Estimates, from a fitted model

Columns: ML-estimated volume per atom [Å³]; ML-estimated heat of formation [eV per atom]; ML-estimated Debye θ [K]; ML-estimated melting temperature [K]
SrGa$_2$As$_2$O$_7$ = 15.85 -2.1 309 1300
Nd$_3$Si$_2$S$_8$Cl = 22.7 -1.8 287 1500
Ba5P3H (P63/mcm) = 31.6 -1.1 196 1400
CsMn$_2$P$_2$O$_{11}$ = 14.73 -2.0 322 940
Ga3Ag = 18.19 -0.03 236 490
BaYNi$_8$As$_2$P$_2$ = 14.27 -0.70 347 1500
LaAg0.75Ni4.25 (P6/mmm) = 15.14 -0.24 320 1500
Ga$_2$V = 15.25 -0.21 409 1300